Rough figures, taken from calculations and perturbed at random.

Evaluating the work of separation for monoclinic Nb₂O₅(100) covered by orthorhombic PtGe(011) (remark: this method failed a lab check: work of separation) with approximate r²SCAN+rVV10 gives about 0.6 J/m².
Our approximate r²SCAN+rVV10 with HSE06 band edges estimate of the hole barrier for Pm-3m NdHg(100) on Pmc21 ScAlN2(010) [wurtzite (10-10)] (remark: this method failed a lab check: a barrier's change between two metals on one substrate; 4f levels left out) is about 3.6 eV.
The approximate r2SCAN prediction for the segregation energy at the deepest site of Hf in Pt at 550 K is about -0.24 eV.
Estimated binding energy (positive if they attract) (La_Hf(-1) + H_i(-1) → La_Hf–H_i(-2)) for La(Hf)-Hᵢ in monoclinic ZrHfO₄ (Pc, ordered alloy) (approximate HSE06): about 0.65 eV.
